Estimates, from a fitted model

Columns: ML-estimated elastic constant c12 [GPa]; ML-estimated thermal conductivity [W/(m K)]; ML-estimated Debye temperature [K]; ML-estimated Young modulus [GPa]
Ti0.64V0.36 98 13.8 279 81
W0.95Nb0.05 203 99 376 389
Sr3YFe4P2O14 84 1.88 443 117
La2Se5Sr2 31.5 1.02 228 67
Ni3Ti5 108 5.3 371 144
Cu0.95Pt0.05 127 206 333 138
RuY 78 69 284 119
Mo2O8Sn 51 3.86 325 70
Al7ErSi5 (space group No. 139) 56 29.2 429 106
HoNi2Ge2N (space group I4/mmm) 101 13.2 343 164
Ag2F4Ni 62 1.23 239 47.4
PrCo3N4 126 12.8 437 191
Hf1.02Cr1.98 33.9 9.4 349 167
AlCu2Lu 78 35.4 295 121
SiP2W5 201 13.7 365 328
Ge0.81Sn0.19 35.9 7.6 312 96